Properties predicted by machine learning for possibly hypothetical materials (not first-principles results)

ML-r2SCAN run on Li2Te (P21/c, monoclinic) (remark: without LO-TO splitting) finished: ω_max(Γ) = 364 cm^-1
ML-HSE06 run on Ca2OSe (Pnma, orthorhombic) finished: ε_∞ = 4.28
ML-HSE06 run on LaTmO3 (001) (Pnma, orthorhombic), from the bulk band edges (remark: 4f levels left out) finished: ionization energy = 6.06 eV
ML-r2SCAN with HSE06's shift run on non-crystalline 60.7HfO2-19Ta2O5-20.2MgO (mol%) (remark: a learned potential made the glass; this method failed a lab check) finished: predicted Tauc band gap = 4.99 eV